According to ML-r2SCAN+rVV10, Mo in dilute solid solution in Se (No. 166) has a ΔH_sol (elemental solute reference) of -0.58 eV. At the ML-r2SCAN+rVV10 with HSE06 band edges level, the point defect Ni_i in BaS2 (No. 15) (remark: further charges may be stable) shows an acceptor ionization energy (0/−) of 2.08 eV. At the ML-r2SCAN+rVV10 level, amorphous Zr89Sc11 oxide (remark: a learned potential made the glass) shows a tensile modulus of 141 GPa. At the ML-DFT-r2SCAN level, the (10-14) surface of Gd2CO (R-3m) shows a work function φ of 2.77 eV. At the ML-DFT-HSE06 level, IrKF6 (No. 148) shows an ε∞ of 2.38. According to ML-DFT-r2SCAN, the a-SiO2/a-HfO2 heterostructure with a ternary oxide interlayer of 75 cation% Ac and 25 cation% Gd (remark: a learned potential made the glass; this method failed a lab check; the HfO2 is largely crystalline) has a threshold voltage shift ΔVth of -0.579 V. According to ML-r2SCAN+U, TaW3O14Br (No. 166) has a shear modulus G of 55 GPa. According to ML-DFT-r2SCAN, the ReBaH9(10-13) surface (No. 194) has a surface formation energy of 0.25 J m-2. According to ML-r2SCAN+rVV10, the neutral point defect V_S in ordered Mg0.25Cd0.75S (No. 121) (S-rich) has an energy of formation of 3.26 eV. According to ML-r2SCANh, Al2Mn28ZnNaO32 (No. 65) has a ΔHf of -2.07 eV atom⁻¹. According to ML-r2SCAN+rVV10, the Ir(111)/PdSi(011) interface (remark: this method failed a lab check) has a work of separation W_sep of 3.76 J m-2. At the ML-r2SCAN+rVV10 level, amorphous Al70Ge30 oxide (remark: a learned potential made the glass) shows a density of 3.72 g/cm³.